Estimated by a model fitted to DFT

Calculations on NiSb(10-10) (P6_3/mmc) on CoSn(20-21) (P6/mmm) with estimated r²SCAN+rVV10 yield a work of separation W_sep of 1.56 J/m².
Calculations on Mg(0001) (P6_3/mmc) on SrN6(011) (Fddd) with estimated r²SCAN+rVV10 (remark: this method failed a lab check: work of separation) yield a work of separation W_sep of 0.36 J/m².
With estimated r²SCAN+rVV10, we obtain for TaC(100) (Fm-3m) on Mo3B2(100) (P4/mbm) a work of separation W_sep of 4.23 J/m².
Calculations on the interface between Sc(0001) and MgTiO3(10−14) with estimated r²SCAN+rVV10 (remark: this method failed a lab check: a work of adhesion's change between two substrates) yield a work of separation W_sep of 2.17 J/m².
With estimated r²SCAN+rVV10, we obtain for TmNiSb(100) (F-43m) on BP(100) (F-43m) a work of separation W_sep of 2.84 J/m².
Calculations on Pt(111) (Fm-3m) on Nb3Pt(111) (Pm-3n) with estimated r²SCAN+rVV10 yield a work of separation W_sep of 5.4 J/m².
With estimated r²SCAN+rVV10, we obtain for Fm-3m ZrN(100) on Fm-3m Pt(110) a work of separation W_sep of 3.69 J/m².
Calculations on Nb3S4(11-20) (P6_3/m) on Na(110) (Im-3m) with estimated r²SCAN+rVV10 yield a work of separation W_sep of 1.02 J/m².
With estimated r²SCAN+rVV10, we obtain for Lu(10-11) (P6_3/mmc) on InAs(110) (F-43m) (remark: this method failed a lab check: work of separation) a work of separation W_sep of 2.32 J/m².
With estimated r²SCAN+rVV10, we obtain for P6/mmm ZrB2(10-11) on Im-3m W(111) a work of separation W_sep of 4 J/m².
With estimated r²SCAN+rVV10, we obtain for Ti3O(0001) (P-31c) on Be(0001) (P6_3/mmc) a work of separation W_sep of 4.14 J/m².
With estimated r²SCAN+rVV10, we obtain for P-31m Ta2N(0001) on Pmmn Ag3Sn(100) a work of separation W_sep of 3.46 J/m².
Calculations on the interface between Ce(111) and MgB2(10−11) with estimated r²SCAN+rVV10 (remark: this method has passed no lab check, and failed one on pairs that react) yield a work of separation W_sep of 2.86 J/m².
With estimated r²SCAN+rVV10, we obtain for HoHg(111) (Pm-3m) on YNiSb(110) (F-43m) (remark: this method failed a lab check: work of separation) a work of separation W_sep of 2.18 J/m².
With estimated r²SCAN+rVV10, we obtain for I4/mmm In(001) on Pnma PdSi(101) a work of separation W_sep of 1.83 J/m².
Calculations on Y2BiO2(103) (I4/mmm) on GeTe(11-20) (R3m) with estimated r²SCAN+rVV10 (remark: this method failed a lab check: work of separation) yield a work of separation W_sep of 0.8 J/m².
Calculations on Hf2Si(101) (I4/mcm) on MoP(0001) (P-6m2) with estimated r²SCAN+rVV10 yield a work of separation W_sep of 4.34 J/m².
With estimated r²SCAN+rVV10, we obtain for CrSb(10-10) (P6_3/mmc) on ScPt3(100) (Pm-3m) a work of separation W_sep of 2.82 J/m².
With estimated r²SCAN+rVV10, we obtain for Ccce AuSn4(110) on I41/amd WB(001) a work of separation W_sep of 1.91 J/m².
Calculations on Pt2B(0001) (P6_3/mmc) on W(110) (Pm-3n) with estimated r²SCAN+rVV10 yield a work of separation W_sep of 4.95 J/m².
Calculations on the interface between Cu(111) and NaCl(001) with estimated r²SCAN+rVV10 (remark: this method failed a lab check: a work of adhesion's change between two substrates) yield a work of separation W_sep of 0.43 J/m².
Calculations on TiH2(101) (I4/mmm) on Cs2PtC2(11-20) (P-3m1) with estimated r²SCAN+rVV10 (remark: this method failed a lab check: work of separation) yield a work of separation W_sep of 0.88 J/m².
With estimated r²SCAN+rVV10, we obtain for TmTl(110) (Pm-3m) on YNi2(100) (Fd-3m) a work of separation W_sep of 2.59 J/m².
With estimated r²SCAN+rVV10, we obtain for Ni(110) (Fm-3m) on Nb3Sn(110) (Pm-3n) a work of separation W_sep of 4.76 J/m².